Estimated by a model fitted to DFT

## Zr(10-10) (P63/mmc)/BeO(0001)A (P63mc)
ML-predicted r²SCAN+rVV10 results
remark: this method failed a lab check: work of separation
ideal work of separation: 2.44 J m-2

## Ti2GaN(0001) (P63/mmc)/SrMg(110) (Pm-3m)
ML-predicted r²SCAN+rVV10 results
ideal work of separation: 2.25 J m-2

## Co(0001)/anti-CdI2-structured Ta2C(01−12) interface
ML-predicted r²SCAN+rVV10 results
remark: this method has passed no lab check, and failed one on pairs that react
ideal work of separation: 3.96 J m-2

## TbAs(100) (Fm-3m)/RuO2(110) (P42/mnm)
ML-predicted r²SCAN+rVV10 results
ideal work of separation: 2.35 J m-2

## Fm-3m Cs2SnCl6(110) on P2/c ScNbO4(110)
ML-predicted r²SCAN+rVV10 results
ideal work of separation: 0.34 J m-2

## CoGe2(110) (Cmce)/RbDyO2(10-14) (R-3m)
ML-predicted r²SCAN+rVV10 results
remark: this method failed a lab check: work of separation
ideal work of separation: 0.98 J m-2

## Cu(111) (Fm-3m)/RuO2(100) (P42/mnm)
ML-predicted r²SCAN+rVV10 results
ideal work of separation: 2.03 J m-2

## TiSi2(001) (Fddd)/ScPd3(100) (Pm-3m)
ML-predicted r²SCAN+rVV10 results
ideal work of separation: 3.71 J m-2

## SrGd2O4(001) (Pnma)/HfO2(110) (Fm-3m)
ML-predicted r²SCAN+rVV10 results
ideal work of separation: 1.74 J m-2

## InAs(110) (F-43m)/K2O(110) (Fm-3m)
ML-predicted r²SCAN+rVV10 results
ideal work of separation: 1.22 J m-2

## YbIn(111) (Pm-3m)/Ga4GeO8(20-1) (C2/m)
ML-predicted r²SCAN+rVV10 results
remark: this method failed a lab check: work of separation
ideal work of separation: 1.41 J m-2

## Ag(110) (Fm-3m)/HfB2(11-20) (P6/mmm)
ML-predicted r²SCAN+rVV10 results
ideal work of separation: 2.45 J m-2

## Fm-3m Rh2P(110) on Fd-3m YPt2(110)
ML-predicted r²SCAN+rVV10 results
ideal work of separation: 3.36 J m-2

## P-3m1 Sm2O2S(01-11) on Cmc21 BaZnF4(110)
ML-predicted r²SCAN+rVV10 results
ideal work of separation: 1.06 J m-2

## F-43m GaN(100) on P-3m1 Ho2O2Se(0001)
ML-predicted r²SCAN+rVV10 results
ideal work of separation: 1.91 J m-2

## HfO2(100) (Pca21)/Cs2PtCl6(100) (Fm-3m)
ML-predicted r²SCAN+rVV10 results
ideal work of separation: 0.28 J m-2